formula & symmetry & method & estimated energy band gap [eV] \\
\hline
FeAsAlS4 & #91 & ML-r2SCAN meta-GGA & 0.7 \\
LaYRh4Si4 & #123 & ML-r2SCAN meta-GGA & 0.0 \\
CaSc2UAg3SnSe8 & C2/m & ML-r2SCAN meta-GGA & 0.7 \\
Be3Ga5Te3As5 & #25 & ML-r²SCAN+rVV10 & 1.2 \\